Surrogate-model predictions

{"compound": "θ-Al2O3", "system": "interstitial As atom, q = 0", "method": "surrogate r2SCAN", "migration barrier [eV]": 0.21}
{"compound": "zinc-blende InP", "system": "migration of the vanadium interstitial, q=0", "method": "ML-predicted HSE", "migration barrier [eV]": 1.04}
{"compound": "Ga2O3", "space_group": "C2/m", "system": "+1 state of Fe_int, β-phase", "method": "ML-r2SCAN", "migration enthalpy [eV]": 0.17}
{"compound": "monoclinic ZrO2", "system": "complex of lanthanum on the zirconium site and an extra, interstitial manganese atom", "method": "estimated HSE06", "remark": "shallow levels aren't counted", "transition level above valence band (+1/0) [eV]": 2.9}
{"compound": "Si", "space_group": "Fd-3m", "system": "vacancy-assisted diffusion of substitutional vanadium on Si sites, diamond-cubic, q=+2", "method": "surrogate r²SCAN", "migration barrier [eV]": 1.88}
{"compound": "monoclinic HfO2", "space_group": "P21/c", "system": "O vacancy paired with a Cu interstitial", "method": "estimated HSE06", "remark": "shallow levels aren't counted", "E(-1/-2) − E_VBM [eV]": 5.39}
{"compound": "4H-SiC", "system": "Ge at a Si site beside Cd substituting for Si", "method": "ML-HSE06", "remark": "shallow levels aren't counted", "energy of the -1/-2 transition above the valence band top [eV]": 1.32}
{"compound": "2H-MoS2", "space_group": "P63/mmc", "system": "zirconium substituting for molybdenum beside iron replacing a molybdenum atom", "method": "ML-HSE06", "remark": "shallow levels aren't counted", "transition level above valence band (-1/-2) [eV]": 0.27}
{"compound": "C-type Sc2O3", "system": "V_O defect paired with one Cl atom in place of a host O atom at nearest-neighbour distance", "method": "ML-estimated HSE06", "binding energy (positive if they attract) (Cl_O(-1) + v_O(-1) → Cl_O–v_O(-2)) [eV]": 0.27}
{"compound": "wurtzite GaN", "system": "interstitial C next to interstitial Cu", "method": "ML-HSE06", "binding energy for E_F pinned at mid-gap [eV]": 0.61}
{"compound": "2H-AlN", "system": "single Hf atom replacing Al directly beside Mn substituting for Al", "method": "ML-HSE06", "charge-conserving binding energy for Hf_Al(+1) + Mn_Al(+2) → Hf_Al–Mn_Al(+3) [eV]": -1.06}
{"compound": "bixbyite Y2O3", "system": "C occupying one O site directly beside the Ge_Y substitutional defect", "method": "ML-predicted HSE06", "energy gain upon C_O(+6) + Ge_Y(+1) → C_O–Ge_Y(+7) [eV]": -0.23}